# Estimates from a network trained on simulations for known or invented materials

Within ML-r2SCAN+rVV10, NaTlCl<sub>2</sub> (R-3m) is found to have a m<sub>e</sub>* of 0.55 m0.
Within ML-HSE06, Na2GeO3 (P63/mmc) is found to have a high-frequency dielectric constant of 2.73.
Within ML-r2SCAN+rVV10 with HSE06 band edges, Os(0001) on LiGaO2(100) (β-NaFeO2 structure) is found to have an electron injection barrier of 1.88 eV.
Rb<sub>3</sub>Sb<sub>4</sub>O<sub>10</sub>(BO<sub>3</sub>) (P-1) was studied in ML-HSE06, where its estimated band gap equals 3.75 eV.
MoAl (Pmma) was studied in ML-PBEsol, where its modulus of rigidity (G) equals 91 GPa.
Ca<sub>6</sub>Bi<sub>2</sub>S<sub>9</sub> (C2/c) was studied in ML-r2SCAN+rVV10 and PBEsol, where its high-frequency dielectric constant equals 7.32.
Within ML-RPBE, the (100) surface of Ni2Zn3Ge (Fd-3m) is found to have a ΔE_O (RPBE) of 0.34 eV.
Within ML-r2SCAN+rVV10 with HSE06 band edges, cubic GeTe (100) grown on TiO<sub>2</sub> (101) (I4<sub>1</sub>/amd) is found to have a ΔE<sub>v</sub> (GeTe relative to TiO<sub>2</sub>) of 3.61 eV.